{"compound": "Nb3Ge on β-Ga2O3(001)", "method": "ML-r²SCAN", "energy per unit interface area [J/m^2]": -0.2}
{"compound": "Nb2AlC on GaSb(001)", "method": "ML-r²SCAN", "energy per unit interface area [J/m^2]": 0.8}
{"compound": "PtBi/AlN(10-10) contact", "method": "ML-r²SCAN", "energy per unit interface area [J/m^2]": 2.2}
{"compound": "ZrH/ZnO(10-10) contact", "method": "ML-r²SCAN", "energy per unit interface area [J/m^2]": -4.0}
{"compound": "Sc3Si5/F-terminated diamond(110) contact", "method": "ML-r²SCAN", "energy per unit interface area [J/m^2]": -4.3}
{"compound": "ReB2/3C-SiC(001) contact", "method": "ML-r²SCAN", "energy per unit interface area [J/m^2]": 3.0}
{"compound": "HfN/O-terminated diamond(111) contact", "method": "ML-r²SCAN", "energy per unit interface area [J/m^2]": -6.1}
{"compound": "RuAl on AlN(000-1)", "method": "ML-r²SCAN", "energy per unit interface area [J/m^2]": 2.6}
{"compound": "NbCr2 on CdTe(001)", "method": "ML-r²SCAN", "energy per unit interface area [J/m^2]": 1.0}
{"compound": "Ni3B on β-Ga2O3(-201)", "method": "ML-r²SCAN", "energy per unit interface area [J/m^2]": 1.8}
{"compound": "Pt3Te4/4H-SiC(0001) contact", "method": "ML-r²SCAN", "energy per unit interface area [J/m^2]": 0.8}
{"compound": "YRh on Ga2AsSb(110)", "method": "ML-r²SCAN", "energy per unit interface area [J/m^2]": -0.3}
{"compound": "CaAl2/4H-SiC(0001) contact", "method": "ML-r²SCAN", "energy per unit interface area [J/m^2]": 1.5}
{"compound": "Pt2Te3 on Ge(001)", "method": "ML-r²SCAN", "energy per unit interface area [J/m^2]": 0.5}
{"compound": "PdIn on ZnO(0001)", "method": "ML-r²SCAN", "energy per unit interface area [J/m^2]": 1.1}
{"compound": "CuGa2 on GaSb(110)", "method": "ML-r²SCAN", "energy per unit interface area [J/m^2]": 0.7}
{"compound": "YIr/GaP(001) contact", "method": "ML-r²SCAN", "energy per unit interface area [J/m^2]": -0.3}
{"compound": "Ni3Si/GaAs(110) contact", "method": "ML-r²SCAN", "energy per unit interface area [J/m^2]": 1.2}
{"compound": "YRh on Cd2SeTe(110)", "method": "ML-r²SCAN", "energy per unit interface area [J/m^2]": -0.6}
{"compound": "ZrMo2/BAs(001) contact", "method": "ML-r²SCAN", "energy per unit interface area [J/m^2]": 0.5}
{"compound": "Au2Pb/6H-SiC(0001) contact", "method": "ML-r²SCAN", "energy per unit interface area [J/m^2]": 1.3}
{"compound": "OsO2/SiGe(001) contact", "method": "ML-r²SCAN", "energy per unit interface area [J/m^2]": -3.2}
{"compound": "Ag3Sn/N-terminated diamond(001) contact", "method": "ML-r²SCAN", "energy per unit interface area [J/m^2]": 3.9}
{"compound": "Ti3Ir/GaN(10-10) contact", "method": "ML-r²SCAN", "energy per unit interface area [J/m^2]": -0.3}
{"compound": "TaPd3/CdSe(0001) contact", "method": "ML-r²SCAN", "energy per unit interface area [J/m^2]": 0.8}
{"compound": "ScNi2Ga on CdZnTe2(001)", "method": "ML-r²SCAN", "energy per unit interface area [J/m^2]": 0.0}
{"compound": "RhAs/α-Ga2O3(0001) contact", "method": "ML-r²SCAN", "energy per unit interface area [J/m^2]": 1.5}
{"compound": "Lu/Ga2AsSb(001) contact", "method": "ML-r²SCAN", "energy per unit interface area [J/m^2]": -3.0}
{"compound": "AuCu/Si(111) contact, with segregated La", "method": "ML-r²SCAN", "energy per unit interface area [J/m^2]": 0.1}
{"compound": "V3Pd/GaP(001) contact", "method": "ML-r²SCAN", "energy per unit interface area [J/m^2]": 0.2}
{"compound": "TiGa3/ZnTe(001) contact", "method": "ML-r²SCAN", "energy per unit interface area [J/m^2]": 1.0}
{"compound": "YRh/H-terminated diamond(001) contact", "method": "ML-r²SCAN", "energy per unit interface area [J/m^2]": 1.4}